Values estimated by a neural network for possibly hypothetical materials (not first-principles results).

Crystal & Theory & Remark & Hole barrier from the first layer into the second [eV] \\
\hline
AlN/In$_{0.3125}$Al$_{0.1875}$Ga$_{0.5}$N heterojunction on a (0001) GaN substrate & ML-HSE06 + spin-orbit coupling & this method failed a lab check & -0.74 \\
InAs/AlGaAs (Al content 81.25%) heterojunction on a (001) ZnSe substrate & ML-HSE06 + spin-orbit coupling & this method failed a lab check & 0.79 \\
SiGe (Ge content 3.125%)/Si$_{0.8125}$Ge$_{0.0625}$Sn$_{0.125}$ heterojunction on a (110) Ge substrate & ML-HSE06 + spin-orbit coupling & this method failed a lab check & -0.15 \\
ZnCdS (Zn content 31.25%)/In$_{0.9375}$Al$_{0.0625}$As$_{0.3125}$P$_{0.6875}$ heterojunction on a (001) InP substrate & ML-HSE06 + spin-orbit coupling & this method failed a lab check & -0.98 \\
InAlAs (In content 6.25%)/Al$_{0.375}$Ga$_{0.625}$As$_{0.8125}$P$_{0.1875}$ heterojunction on a (110) AlAs$_{0.4375}$P$_{0.5625}$ substrate & ML-HSE06 + spin-orbit coupling & this method failed a lab check & -0.16 \\
AlSb/InPSb (Sb content 50%) heterojunction on a (110) GaSb substrate & ML-HSE06 + spin-orbit coupling & this method failed a lab check & -0.08 \\
InAlAs (In content 62.5%)/Al$_{0.625}$Ga$_{0.375}$As$_{0.375}$Sb$_{0.625}$ heterojunction on a (110) InP substrate & ML-HSE06 + spin-orbit coupling & this method failed a lab check & -0.45 \\
In$_{0.125}$Ga$_{0.875}$As$_{0.25}$Sb$_{0.75}$/Al$_{0.625}$Ga$_{0.375}$As$_{0.125}$Sb$_{0.875}$ heterojunction on a (001) GaSb substrate & ML-HSE06 + spin-orbit coupling & this method failed a lab check & 0.26 \\